Machine-learning estimates, not calculations

formula & functional & W$_{sep}$ [J/m2] \\
\hline
MoS$_2$(0001) (R3m)/CaGa$_2$As$_2$(11$\bar{2}$0) (R$\bar{3}$m) & ML-estimated r2SCAN+rVV10 & 0.35 \\
Fe$_3$Al$_2$Si$_4$(010) (Cmcm)/YZn(110) (Pm$\bar{3}$m) & ML-estimated r2SCAN+rVV10 & 3.15 \\
P63/mmc Al5C3N(0001) on Fd-3m MgAl2O4(111) & ML-estimated r2SCAN+rVV10 & 2 \\
AuZn(110) (Pm$\bar{3}$m)/Mg(10$\bar{1}$0) (P6$_3$/mmc) & ML-estimated r2SCAN+rVV10 & 2.06 \\